Ag$_8$TaTe$_5$S$_2$ in P-42c
functional: ML-r²SCAN
equivalent Debye temperature for the first phonon frequency moment: 217 K

FeHg$_2$AgTe$_4$ in Pm
functional: ML-r²SCAN
equivalent Debye temperature for the first phonon frequency moment: 184 K